Estimated by a model fitted to DFT

We ran estimated r2SCAN on interstitial Cl with charge -1 in MoS2 (bulk 2H) and found that its migration barrier is 0.93 eV.
We ran ML-r2SCAN on the Au_N-V_N pair in TiN (rock-salt) and found that its long-range migration barrier is 3.57 eV.